Source of all values: a machine-learned model estimating the named method's output, not calculations or measurements. Some random noise has been added.

When the product of an interstitial Zr atom falling into a vacant In site in zinc-blende InP is treated with estimated HSE06, the complex binding energy (sum of the two neutral formation energies minus that of the neutral pair) is about 4.5 eV.
For the nearest-neighbour configuration of one Cl atom adsorbed on the sheet and the Si_S substitutional defect in monolayer MoS2, estimated HSE06 gives the binding energy (drop in energy from two distant neutral defects to one neutral pair) as 3.1 eV.
Result for interstitial Cl trapped at a vacancy left by a missing Si atom in HfSiO4, estimated HSE06 level, association energy (energy released on pairing, with all species neutral): 7.13 eV.
Q: What is the estimated HSE06 neutral-pair binding energy for Bi at a site normally held by S next to Pd substituting for Mo in monolayer MoS2? A: 1.13 eV.
The pair binding energy that estimated HSE06 assigns to rutile TiO2 with a single Y atom replacing Ti sitting right next to the Zn-on-Ti substitution (remark: all defects neutral) is about -0.03 eV.
The pairwise binding energy that estimated HSE06 assigns to a complex of an extra Li atom between lattice sites and an extra Au atom between lattice sites at nearest-neighbour separation in θ-Al2O3 (remark: all defects neutral) is 3.0 eV.
At the estimated HSE06 level, the neutral binding energy (referenced to the two isolated neutral defects, positive if pairing is favoured) for the nearest-neighbour configuration of C occupying one Se site and S at a site normally held by Se in monolayer WSe2 is 0.65 eV.
The estimated HSE06 prediction for the neutral binding energy (referenced to the two isolated neutral defects, positive if pairing is favoured) of ZrO2 (P21/c) with a single Co atom replacing Zr sitting right next to the Sn-on-Zr substitution is 0.5 eV.
With the estimated HSE06 functional, the defect-pair binding energy for Ni occupying one Mg site next to Hf at a site normally held by Mg in rock-salt MgO (remark: all defects neutral) works out to 2.55 eV.
In this work, the binding energy (energy released when two neutral defects form a neutral pair) for the 1NN complex of the V_Zn defect with one Mn atom in place of a host Zn atom in ZnO at the estimated HSE06 level is 3.22 eV.
Q: What is the estimated HSE06 neutral binding energy (referenced to the two isolated neutral defects, positive if pairing is favoured) for the first-neighbour pair formed by the Ta adatom and an extra Ta atom on the monolayer in monolayer MoSe2? A: about 2.6 eV.
We consider the nearest-neighbour pair of a vacancy left by a missing Sb atom and S at a site normally held by Sb in GaSb (F-43m) (remark: all defects neutral), for which the estimated HSE06 defect-defect binding energy is 1.6 eV.
If estimated HSE06 is used for an added Nb atom on top of the layer next to an added Au atom on top of the layer in monolayer MoSe2 (remark: all defects neutral), the resulting pairwise binding energy is 2.6 eV.
As for the vanadium interstitial immediately neighbouring the Ga-on-B substitution in bulk hexagonal BN, the pair binding energy (neutral charge states, negative if unbound) with estimated HSE06 comes out at 1.0 eV.
